Estimated by a model fitted to DFT

Se in interstitial configuration in the 0 charge state in monoclinic HfO2 was studied in estimated HSE06, where its long-range migration barrier equals 1.98 eV.
Y on Ga's site next to interstitial N in hexagonal GaN was studied in ML-HSE06, where its fixed-charge binding energy (q = +3) equals 0.23 eV.
Within ML-predicted HSE06, a complex of a single F interstitial and an extra Co atom between lattice sites at nearest-neighbour separation in bixbyite Sc2O3 (remark: shallow levels aren't counted) is found to have a ε(+3/+2) referenced to the valence band edge of 0.39 eV.
The Ba_C-V_C pair, q = +2 in SiC in F-43m (3C) was studied in surrogate HSE06, where its migration barrier equals 5.99 eV.
Within ML-estimated HSE06, substitutional Mg on the Si site immediately neighbouring Mg at a site normally held by Si in Si2N2O in Cmc21 (remark: shallow levels aren't counted) is found to have a ε(+1/0) above the valence band maximum of 0.3 eV.
An O_Si substitution next to an O interstitial in SiGe, ordered as zinc blende (the real alloy is random) was studied in surrogate HSE06 (remark: shallow levels aren't counted), where its ε(0/-1) above the valence band maximum equals 0.99 eV.
A nearest-neighbor pair of sulfur at an oxygen site and a Ca_Hf substitution in Hf0.5Zr0.5O2 in hafnia's polar orthorhombic form, with Hf and Zr in alternate (001) planes was studied in ML-predicted HSE06, where its pair binding energy (Ca_Hf(-2) + S_O(+2) → Ca_Hf–S_O(0)) equals 1.2 eV.
Ga on N's site next to interstitial Li in wurtzite AlN was studied in ML-HSE06, where its binding energy for Ga_N(+1) + Li_i(+1) → Ga_N–Li_i(+2) equals -0.04 eV.
Se_Si + V_Si complex in TiSi2 (C54) was studied in ML-estimated r2SCAN, where its migration enthalpy equals 1.01 eV.
Within ML-HSE06, a single Pd atom replacing Ge in the first coordination shell of Sn substituting for Ge in Ge-I is found to have a neutral binding energy of 0.19 eV.
Within surrogate HSE06, In on Mg's site next to a vacancy of Mg in rock-salt MgO is found to have a binding energy associated with In_Mg(+1) + v_Mg(+1) → In_Mg–v_Mg(+2) of -0.09 eV.
Within ML-predicted HSE06, the B_Si-Zr_Si pair in β-Si3N4 is found to have a binding energy evaluated at the conduction band's bottom of -0.56 eV.
Within ML-estimated HSE06, a Re atom occupying a W site paired with a N_i interstitial in 2H-WSe2 is found to have a binding energy of the neutral pair of 1 eV.
Within surrogate HSE06, substitutional C on the Ga sublattice paired with the O vacancy in β-Ga2O3 is found to have a binding energy (positive if they attract) (C_Ga(+1) + v_O(0) → C_Ga–v_O(+1)) of 0.61 eV.
Within surrogate HSE06, Sn on Si's site next to interstitial Mn in diamond cubic Si in Fd-3m (remark: shallow levels aren't counted) is found to have a thermodynamic +1/0 level above the valence band of 1.03 eV.
Within ML-estimated r2SCAN, palladium migration by the interstitial mechanism in BN in F-43m (zinc-blende, charge +1) is found to have a long-range migration barrier of 1.32 eV.
Within ML-predicted HSE06, a tantalum atom occupying a zirconium site beside an Al_Zr substitution in ZrSiO4 in I41/amd (remark: shallow levels aren't counted) is found to have a transition level for 0/-1 relative to the VBM of 5.4 eV.
Within ML-HSE06, sodium in place of one titanium atom next to a C_i interstitial in anatase TiO2 is found to have a binding energy associated with Na_Ti(-3) + C_i(+1) → Na_Ti–C_i(-2) of 0.83 eV.
Y on Ga's site next to interstitial Cr in zinc-blende GaSb was studied in surrogate HSE06, where its binding energy for Y_Ga(0) + Cr_i(0) → Y_Ga–Cr_i(0) equals 0.23 eV.
A complex of substitutional Al on the Ti sublattice and B substituting for Ti in tetragonal SrTiO3 was studied in ML-predicted HSE06, where its Fermi-level-dependent binding energy at the conduction band's bottom equals 0.04 eV.
An Au atom occupying a C site beside As in place of one C atom in diamond was studied in estimated HSE06, where its binding energy of the -2 complex equals 3.8 eV.
Within ML-HSE06, interstitial silicon beside a N_O substitution in α-quartz SiO2 in P3221 is found to have a binding energy for N_O(-1) + Si_i(0) → N_O–Si_i(-1) of 1.17 eV.
Within ML-estimated HSE06, the Sn_Al substitutional defect as a nearest neighbour of Be at an interstitial site in theta-Al2O3 is found to have a binding energy with the Fermi level at the valence band's top of -1.13 eV.
Sb occupying one Sn site and one As atom in place of a host O atom on neighbouring sites in rutile SnO2 was studied in estimated HSE06, where its neutral-state association energy equals 1.37 eV.